# Properties predicted by machine learning for real and hypothetical materials

With ML-r²SCAN+rVV10, we obtain for LaNa2KBr6 (P1, No. 1) a bulk modulus of 16.6 GPa.

Calculations on an In0.625Ga0.375As0.8125P0.1875/Ga0.125Al0.875As heterostructure on GaP(110) with ML-HSE06 with spin–orbit coupling (remark: this method failed a lab check) yield a conduction band offset Ec(second layer) − Ec(first layer) of 0.26 eV.

With ML-r²SCAN+rVV10, we obtain for amorphous Bi47Ca44K9 oxide (remark: a learned potential made the glass) an energy of formation from the elements of -2.05 eV atom⁻¹.

With ML-DFT (r2SCAN), we obtain for the (210) surface of MnAuSi (F-43m) an E_surf of 1.02 J/m^2.

With ML-GW (G0W0 from r²SCAN), we obtain for Pb7Hf12SnO32 (Cm) an estimated E_gap of 3.38 eV.

Calculations on the (010) surface of ScInPb (Cmcm) with ML-RPBE yield a hydrogen adsorption energy calculated with the RPBE functional of 0.15 eV.

With ML-DFT (r2SCAN), we obtain for a (10-10)-oriented surface of Ti2N3Zn (P6_3/mmc, No. 194) an E_surf of 1.43 J/m^2.

With ML-DFT (r2SCAN), we obtain for Rb3Bi3Se2O4 (Imm2) a bulk modulus of 29.1 GPa.

With ML-DFT (r2SCAN), we obtain for W86Co14 glass (remark: a learned potential made the glass) a dens. of 16.65 g/cm³.

With ML-hybrid DFT (HSE06), we obtain for LiPbCuF6 (P312) an estimated E_gap of 1.55 eV.

With ML-r²SCAN and PBEsol+U, we obtain for Li12Sm6Se9O35 (Cm) a low-frequency dielectric constant of 10.0.

Calculations on zirconium on the lanthanum site (ZrLa) in Al2La2SrO7 (I4/mmm, No. 139) (under the most favorable growth conditions for the defect) with ML-r²SCAN with HSE06 band edges (remark: further charges may be stable) yield a formation energy (EF = Eg/2) of -0.03 eV.

With ML-DFT (r2SCAN), we obtain for Pt3PdMg2Ge4 (P-4m2, No. 115) an enthalpy of formation of -0.52 eV atom⁻¹.

With ML-DFT (r2SCAN), we obtain for a ZrSi/α-Ga2O3(0001) Schottky junction an interface energy E_int of -2.80 J/m^2.

Calculations on a neutral missing ruthenium atom (VRu) in RuSc3Si3 (Pnma, No. 62) (ruthenium-rich environment) with ML-DFT (r2SCAN) yield a formation energy E_f of 2.94 eV.

Calculations on amorphous Hf0.57Sc0.24Si0.19O1.102N0.519 with ML-r²SCAN+rVV10 (remark: a learned potential made the glass) yield a dens. of 7.29 g/cm³.

With ML-r²SCAN+rVV10, we obtain for two-layer Sn2CuS2 (remark: this method failed a lab check) an interlayer separation energy of 0.451 J/m^2.

Calculations on the lithium interstitial (Li_i) in silicon carbide (P6_3mc, No. 186) with ML-hybrid DFT (HSE06) (remark: further charges may be stable) yield an E(+/0) - E_VBM of 2.96 eV.

Calculations on RuFe2Sc6 (Immm, No. 71) with ML-DFT (r2SCAN) yield a bulk modulus of 79 GPa.

With ML-DFT (r2SCAN), we obtain for CaAg2Ge (P4/nmm) an elastic shear modulus of 26.4 GPa.

With ML-r²SCAN+rVV10, we obtain for 1L PbI2 supported on Re(0001) an unrelaxed W_sep of 0.68 J/m^2.

With ML-r²SCANh, we obtain for CdAl4Y2S10 (C2/c, No. 15) an estimated E_gap of 3.33 eV.

With ML-hybrid DFT (HSE06), we obtain for a (010)-oriented surface of Sn5O8 (C2/m, No. 12) (from the bulk band edges) a valence band maximum below the vacuum level of 5.68 eV.

With ML-r²SCAN+rVV10 with HSE06 band edges, we obtain for a Hf3Si2(111) [P4/mbm] contact to LaYO3(110) [Pnma] (remark: this method failed a lab check) a Schottky barrier Φn of 2.30 eV.

Calculations on a (13-1)-oriented surface of ZnMg2Sr2 (C2/c, No. 15) with ML-DFT (r2SCAN) yield a work function of 2.90 eV.

With ML-DFT (r2SCAN), we obtain for NiRuMg4Si2 (P-6m2, No. 187) an estimated E_gap of 0.00 eV.

Calculations on a Ge0.90625Si0.09375/Ge0.75Si0.25 heterostructure on GaAs0.75Sb0.25(001) with ML-HSE06 with spin–orbit coupling (remark: this method failed a lab check) yield a valence band offset Ev(first layer) − Ev(second layer) of 0.09 eV.

Calculations on Mn3GaAs (Pm-3m) with ML-DFT (r2SCAN) yield a plasma frequency of 3.24 eV.

Calculations on a Ga0.6875Al0.3125N/In0.3125Al0.375Ga0.3125N heterostructure on GaN(0001) with ML-HSE06 with spin–orbit coupling (remark: this method failed a lab check) yield a valence band offset Ev(first layer) − Ev(second layer) of -0.33 eV.

Calculations on amorphous Nb61Ti27B12 oxide with ML-r²SCAN+rVV10 (remark: a learned potential made the glass) yield a modulus of elasticity of 76 GPa.

Calculations on Sr4Si2O7I2 (P2_1/c, No. 14) with ML-DFT (r2SCAN) yield an effective mass of electrons of 0.40 m_e.

Calculations on TiBa3O5 (P4/mmm, No. 123) with ML-DFT (r2SCAN) yield a κL (avg., isotopically pure, 300 K, r2SCAN-BTE) of 1.81 W/mK.